According to ML-HSE, Mg2VO5Cl in #14 has an estimated energy gap of 4.5 eV.

At the ML-GW (G₀W₀@r²SCAN) level, Mg3N2 in #167 shows an estimated energy gap of 2.8 eV.

At the ML-HSE level, Zn3Cu2Ni2P in #194 shows an estimated energy gap of 0.0 eV.

According to ML-HSE, Li5AsH2 in #65 has an estimated energy gap of 1.8 eV.